Output of a DFT surrogate for real and hypothetical materials (not calculations)

ML-GW (G0W0 from r2SCAN) run on monoclinic Cs₂IrTe₃O₁₂ (C2/m) finished: estimated energy band gap = 1.3 eV
ML-DFT-HSE06 run on monoclinic Sr₂CdRuO₆ (P2₁/c) finished: estimated energy band gap = 1.0 eV
ML-DFT-HSE06 run on orthorhombic GeSeS (Pna2₁) finished: estimated energy band gap = 2.8 eV
ML-DFT-HSE06 run on rhombohedral BiMgRh₂O₆ (R3) finished: estimated energy band gap = 0.0 eV
ML-DFT-HSE06 run on rhombohedral Pb₄YSb₃O₁₃ (R3m) finished: estimated energy band gap = 2.6 eV
ML-DFT-HSE06 run on rhombohedral Sc₂As₃S₆ (R3m) finished: estimated energy band gap = 0.0 eV
ML-G0W0 with spin-orbit coupling run on monoclinic Ca₃SrSe₂S₂ (Cc) finished: estimated energy band gap = 4.2 eV
ML-DFT-HSE06 run on monoclinic Rb₂NaPuO₄ (P2/m) finished: estimated energy band gap = 3.0 eV
ML-DFT-HSE06 run on tetragonal CdSc₂F₈ (I-42m) finished: estimated energy band gap = 7.9 eV
ML-HSEsol run on monoclinic Ag₄₇InS₂₄ (P2/m) finished: estimated energy band gap = 1.3 eV
ML-DFT-HSE06 run on Pr2O2S (P-3m1) (remark: 4f levels left out) finished: estimated energy band gap = 3.9 eV
ML-DFT-HSE06 run on rhombohedral NbPo₄S₈ (R-3m) finished: estimated energy band gap = 0.0 eV
ML-DFT-HSE06 run on rhombohedral Ag₃RuS₃F₃ (R3) finished: estimated energy band gap = 1.0 eV
ML-DFT-HSE06 run on TaCo4IrO9 (P-1) finished: estimated energy band gap = 1.4 eV
ML-DD-r2SCANH with spin-orbit coupling run on tetragonal CuAlGeSe₄ (I-4) finished: estimated energy band gap = 2.1 eV
ML-G0W0 with spin-orbit coupling run on orthorhombic YLuCu₂Sb₂ (Cmc2₁) finished: estimated energy band gap = 0.3 eV
ML-GW (G0W0 from r2SCAN) run on ZnZrO3 (R-3c) finished: estimated energy band gap = 5.6 eV
ML-DFT-HSE06 run on HgW2Te4 (R-3m) finished: estimated energy band gap = 1.2 eV
ML-DFT-HSE06 run on tetragonal Rb₆Mg₃V₈Fe₂O₂₈ (P-42₁m) finished: estimated energy band gap = 2.8 eV
ML-DFT-HSE06 run on monoclinic Rb₂Na₄Po₃P₁₂ (C2/m) finished: estimated energy band gap = 1.7 eV
ML-DFT-HSE06 run on orthorhombic CsLa₂CuSe₄ (Cmcm) finished: estimated energy band gap = 1.8 eV
ML-GW (G0W0 from HSE06) run on orthorhombic Cs₂LiInP₂ (Ibam) finished: estimated energy band gap = 2.4 eV
ML-DD-RSH-CAM with spin-orbit coupling run on Sr3SnS4 (Pm-3m) finished: estimated energy band gap = 1.0 eV
ML-G0W0 with spin-orbit coupling run on monoclinic ZnTcAsP (Cc) finished: estimated energy band gap = 0.5 eV
ML-DFT-HSE06 run on monoclinic Na₂ZnF₅ (C2/c) finished: estimated energy band gap = 1.6 eV
ML-DFT-HSE06 run on rhombohedral Li₃BaMoN₃ (R-3) finished: estimated energy band gap = 1.4 eV
ML-DFT-HSE06 run on Cu3PdBr8 (C2/m) finished: estimated energy band gap = 1.8 eV
ML-DFT-HSE06 run on CuInHfO4 (P63) finished: estimated energy band gap = 2.1 eV
ML-DFT-HSE06 run on orthorhombic NaAlSnO₄ (Pnma) finished: estimated energy band gap = 4.4 eV
ML-DFT-HSE06 run on SrMgHgSe3 (C2) finished: estimated energy band gap = 2.1 eV
ML-DFT-HSE06 run on tetragonal CeCrTe₃ (P4/mmm) finished: estimated energy band gap = 0.0 eV
ML-DFT-HSE06 run on rhombohedral ordered Mg₀.₇₅Hg₀.₂₅Te₂ (R-3) finished: estimated energy band gap = 1.1 eV